| formula | space group | method | ħω_p [eV] |
|---|---|---|---|
| Zr$_3$Ti$_2$AlSi$_2$N | #63 | ML-r2SCAN meta-GGA | 2.45 |